ML estimates (not simulated directly)

## As1 Ba2 K1 O12 Rb2 W2 (P$\bar{1}$)
ML-r²SCAN0 results
static ε$_{r}$: 7.1

## Lu2 Mg3 O6 (Fddd)
ML-DFT (r2SCAN) results
static ε$_{r}$: 14.2

## Hg1 In4 P4 S1 (Cm)
ML-r²SCAN+rVV10 results
static ε$_{r}$: 14.3

## Ag5 As4 Hf6 O47 P9 (F$\bar{4}$3m)
ML-DFT (r2SCAN) results
static ε$_{r}$: 11.7

## As1 Er1 O4 (I4$_{1}$/amd)
ML-hybrid DFT (HSE06) results
static ε$_{r}$: 9.4

## Bi1 F3 Mo2 O7 Sn1 (P2$_{1}$2$_{1}$2$_{1}$)
ML-DFT (r2SCAN) results
static ε$_{r}$: 28.0

## LaAgTe2 (P3m1)
ML-r²SCANh results
static ε$_{r}$: 14.2

## Dy1 K3 Nb2 O8 (P$\bar{3}$m1)
ML-DFT (r2SCAN) results
static ε$_{r}$: 12.7

## O15 Pb6 Sc2 Tb4 (P$\bar{3}$1c)
ML-PBE0 results
static ε$_{r}$: 20.3

## O4 Rb3 V1 (Pnma)
ML-DFT (r2SCAN) results
static ε$_{r}$: 7.8

## Mg4 S3 Te1 (Pmn2$_{1}$)
ML-HSEsol results
static ε$_{r}$: 6.7

## B1 Na1 O4 Si1 (P6$_{3}$)
ML-DFT (r2SCAN) results
static ε$_{r}$: 5.95

## Br6 Se1 Tl2 (I$\bar{4}$2d)
ML-r²SCAN and r²SCAN+rVV10 results
static ε$_{r}$: 19.3

## MgFeAlO4 (Imma)
ML-r²SCAN+U and HSE06 results
static ε$_{r}$: 11.0

## Hf1 O24 Sb3 Ta6 Tl2 (Pc)
ML-DFT (r2SCAN) results
static ε$_{r}$: 53.6

## Ga8IrPtO14 (I41md)
ML-DFT (r2SCAN) results
static ε$_{r}$: 12.1